a-Sb<sub>0.43</sub>Se<sub>0.32</sub>Te<sub>0.25</sub> / ML-r2SCAN+rVV10 (remark: a learned potential made the glass) / Young's modulus: 20.4 GPa
a-Te<sub>0.36</sub>Se<sub>0.33</sub>Sb<sub>0.31</sub> / ML-r2SCAN+rVV10 (remark: a learned potential made the glass) / Young's modulus: 20.3 GPa
a-Ta<sub>0.72</sub>B<sub>0.18</sub>N<sub>0.1</sub> / ML-DFT (r2SCAN) (remark: a learned potential made the glass; the modulus is about 15% above a fully relaxed glass's) / Young's modulus: 217 GPa
amorphous Nb22As31S22Se25 / ML-r2SCAN+rVV10 (remark: a learned potential made the glass) / Young's modulus: 34.1 GPa
amorphous Co24Na38Mo32Ta6 / ML-DFT (r2SCAN) (remark: a learned potential made the glass; the modulus is about 15% above a fully relaxed glass's) / Young's modulus: 39.5 GPa
a-Si<sub>0.52</sub>As<sub>0.26</sub>Al<sub>0.22</sub> / ML-r2SCAN+rVV10 (remark: a learned potential made the glass) / Young's modulus: 86 GPa
amorphous silicon yttrium oxynitride (Y/(Si+Y) = 0.16, N/(N+O) = 0.77) / ML-r2SCAN+rVV10 (remark: a learned potential made the glass) / Young's modulus: 188 GPa
a-Ga<sub>0.86</sub>B<sub>0.09</sub>W<sub>0.05</sub>O<sub>1.58</sub> / ML-r2SCAN+rVV10 (remark: a learned potential made the glass) / Young's modulus: 100 GPa